the SrHfO₃/Sr₀.₅Pb₀.₅SnO₃ interface grown on NaTaO₃(001) was studied in an ML model of a dielectric-dependent hybrid with spin–orbit coupling (remark: this method failed a lab check), where its hole barrier from the first layer into the second equals -0.97 eV.
the PbHfO₃/K₀.₅Ag₀.₅Ta₀.₇₅Sb₀.₂₅O₃ interface grown on PbHfO₃(001) was studied in an ML model of a dielectric-dependent hybrid with spin–orbit coupling (remark: this method failed a lab check), where its hole barrier from the first layer into the second equals 0.74 eV.
Within an ML model of a dielectric-dependent hybrid with spin–orbit coupling, the β-Al₀.₅In₀.₅GaO₃/β-AlGaO₃ interface grown on β-Ga₂O₃(010) (remark: this method failed a lab check) is found to have a hole barrier from the first layer into the second of 0.22 eV.
the Sr₀.₅Pb₀.₅Hf₀.₅Ge₀.₅O₃/YLuO₃ interface grown on SrTiO₃(001) was studied in an ML model of a dielectric-dependent hybrid with spin–orbit coupling (remark: this method failed a lab check), where its hole barrier from the first layer into the second equals 0.07 eV.
Within an ML model of a dielectric-dependent hybrid with spin–orbit coupling, the β-Al₁.₅Ga₀.₅O₃/β-AlIn₀.₂₅Ga₀.₇₅O₃ interface grown on β-Al₀.₅In₀.₅GaO₃(010) (remark: this method failed a lab check) is found to have a hole barrier from the first layer into the second of -0.05 eV.
KTa0.5Nb0.5O3/YAlO3 on AgTaO3(001) was studied in an ML model of a dielectric-dependent hybrid with spin–orbit coupling (remark: this method failed a lab check), where its hole barrier from the first layer into the second equals 0.16 eV.
Within an ML model of a dielectric-dependent hybrid with spin–orbit coupling, the NaTaO₃/KTaO₃ interface grown on BiAl₀.₂₅Sc₀.₇₅O₃(001) (remark: this method failed a lab check) is found to have a hole barrier from the first layer into the second of -0.04 eV.
Within an ML model of a dielectric-dependent hybrid with spin–orbit coupling, the β-Al₀.₂₅In₀.₅Ga₁.₂₅O₃/β-AlIn₀.₂₅Ga₀.₇₅O₃ interface grown on β-Al₂O₃(010) (remark: this method failed a lab check) is found to have a hole barrier from the first layer into the second of 0.30 eV.